ML estimates for real and hypothetical materials (not calculations)

ML-r²SCAN run on Sr8Y2Al6PbCO23 (Cm) finished: bulk modulus = 129 GPa
ML-r²SCAN run on Hf6ZnIn (P4/mmm, tetragonal) finished: bulk modulus = 109 GPa
ML-r²SCAN run on Zr2RuPdSn2 (I-42d, tetragonal) finished: bulk modulus = 137 GPa
ML-r²SCAN run on TiFe3Ga2Cu2 (P3m1, trigonal) finished: bulk modulus = 135 GPa